The following values are all machine-learning estimates of the named functional's results, rather than calculations or measurements. Some random noise has been added.

Modelling a pair made of the chromium interstitial and the palladium interstitial in diamond (carbon) with ML-estimated HSE06, one finds that the association energy for neutral pair from neutral constituents (> 0 is attractive) is 3.7 eV.
Using ML-estimated HSE06, we find that the pair binding energy (neutral pair from neutral constituents, energy cost of separating the pair) for Si on the Hf site neighboring Te on the O site in monoclinic HfO2 is 2.7 eV.
ML-estimated HSE06 pairing energy for neutral defects (isolated defects minus complex) for a vacancy of Ge next to interstitial Ni in alpha-quartz GeO2 (P3121): about 8.58 eV.
At the ML-estimated HSE06 level, the binding energy (positive if they attract) (between neutral defects) for a vacancy on the oxygen sublattice next to zinc at an interstitial site in cuprite (Cu2O) is 1.51 eV.
The ML-estimated HSE06 functional places the binding energy of the complex (energy cost of separating the pair) for neutral defects for a complex of Sb at the N position and a N interstitial in h-boron nitride at 4.3 eV.
In this work, the E_b (neutral pair from neutral constituents, positive means attraction) for W on Al's site next to interstitial Al in wurtzite AlN (P63mc) at the ML-estimated HSE06 level is -0.6 eV.
Property: complex binding energy for neutral pair from neutral constituents (energy released on pairing); system: S on O's site next to interstitial Hf in monoclinic ZrO2 (P21/c); ML-estimated HSE06 value: 0.38 eV.
Estimated binding energy (neutral defects, > 0 is attractive) for the (O_i + Si_Zn) complex in wurtzite zinc oxide (P63mc) (ML-estimated HSE06): 2.5 eV.
Turning to Sn on Si's site next to interstitial N in 3C-SiC (F-43m), the ML-estimated HSE06 E_bind (neutral pair from neutral constituents, energy cost of separating the pair) amounts to 0.91 eV.
The value we adopt for the ML-estimated HSE06 binding energy (positive if they attract) (between neutral defects) of a vacancy–Sn defect pair (V_N–Sn_B) in h-boron nitride is 5.5 eV.
